Q: What does ML-r2SCAN+rVV10 give for Zr₂O₃S [No. 31] (300 K)?
A: The lattice thermal conductivity is 8.4 W m⁻¹ K⁻¹.

Task: estimate the ML-r²SCAN result for LaIn(VO₄)₂ [No. 82] (300 K).
Answer: percentage contribution of tunneling to thermal conductivity 26.0

Task: estimate the ML-r2SCAN+rVV10 result for In4Sn2SeS4 [R3m].
Answer: vibrational zero-point energy 24.5 meV/atom

Q: What does ML-r²SCAN give for Ti₆Tl₂Pd₂Pt₃Se₁₄ [No. 160]?
A: The interband contribution to ε_2 at 5 eV is 7.84.

Task: estimate the ML-r²SCAN result for K₂Zr₂O₅ [No. 8].
Answer: Poisson's coefficient ν 0.292

Q: What does ML-r2SCAN+rVV10 give for RbGd₅Fe₁₄ [No. 15]?
A: The density of states at the Fermi level is 0.71 per eV per atom.

Task: estimate the ML-r2SCAN+rVV10 result for HgAsS2 [Cm].
Answer: 13 component of the elastic stiffness tensor in Voigt notation 17 GPa

Q: What does ML-r²SCAN give for NaIrCr₂O₈ [No. 147]?
A: The energy separation to the next valence band of the same spin is 0.181 eV.

Task: estimate the ML-r²SCAN result for Ti₄CoV₂ [No. 63].
Answer: visible light transmittance of a 10 nm film 18.8 %

Task: estimate the ML-r²SCAN result for LaSc₄Si₅ [No. 2].
Answer: quasi-static Q_LSPR (−ε_1/ε_2) at 633 nm 0.00

Task: estimate the ML-r²SCAN result for Ni₂CoSb [No. 225].
Answer: average phonon frequency ⟨ω⟩ 157 cm-1

Task: estimate the ML-r2SCAN+SOC result for N₁₂H₂₃PSe [No. 2].
Answer: E_g (r2SCAN+SOC) 3.97 eV